Values estimated by a neural network for known or invented materials

Compound & Symmetry & Case & Theory & Phonon thermal conductivity κ$_{ph}$ in grains of size 100 nm [W/(m·K)] \\
\hline
Sr$_5$(NO$_4$)$_3$F & P6$_3$/m, no. 176 & calculated at 300 K & ML-DFT (r2SCAN) & 1.00 \\